These calculated values have been blurred a little, so none is exact

approximate HSE06 predicts that the nearest-neighbour pair of a vacancy left by a missing N atom and the Zn_Ga substitutional defect in wurtzite GaN (P63mc) has a transition level for +2/0 relative to the VBM of 0.97 eV.
approximate HSE06 predicts that N substituting for P and a vacant Ga site on neighbouring sites in zinc-blende GaP (remark: N_P–v_Ga can rearrange into a lower defect; v_Ga can rearrange into a lower defect) has a complex binding energy, N_P(0) + v_Ga(-3) → N_P–v_Ga(-3) of 0.55 eV.
approximate HSE06 predicts that a complex of a Ca atom occupying an Al site and Ga at an Al site in α-Al2O3 (remark: some electrons of Ca_Al–Ga_Al(-3) may be the host's own) has a position of the -1/-3 level above the VBM of 8.26 eV.
approximate HSE06 gives the nearest-neighbour configuration of a single H interstitial and an interstitial H atom in wurtzite AlN a binding energy (positive if they attract) (H_i(-1) + H_i(+1) → H_i–H_i(0)) of 1.36 eV.
approximate HSE06 predicts that the 1NN complex of a single B atom replacing Si with N occupying one C site in 4H-SiC has a binding energy (positive if they attract) (between neutral defects) of 3.5 eV.
approximate HSE06 predicts that a V_Sn vacancy beside Sb on the Sn site in rutile SnO2 (remark: the host may rearrange around Sb_Sn–v_Sn(0); Sb_Sn–v_Sn can rearrange into a lower defect) has a ε(0/-2) referenced to the valence band edge of 0.94 eV.
approximate HSE06 predicts that a complex of As in place of one Ga atom and Sn replacing a Ga atom in zinc-blende GaAs has an equilibrium binding energy at the valence band's top of -0.52 eV.
approximate HSE06 predicts that P at a site normally held by Si immediately neighbouring the P-on-Si substitution in sinoite (Si2N2O) has a binding energy of the pair in charge state 0 of 1.88 eV.